formula, space group, theory, vibrational free energy F_vib at T = 1000 K [meV atom⁻¹]
Ag2AlBS4, I-4, ML-r2SCAN meta-GGA, -324
ZrBa₄As₄, "P4₂/nmc, tetragonal", ML-r²SCAN+rVV10, -515
Bi₂SnSr₁₂Se₁₁, "P1, triclinic", ML-r²SCAN+rVV10, -492
Pb₂Dy₂O₇, "Fd3̄m, cubic", ML-r2SCAN meta-GGA, -275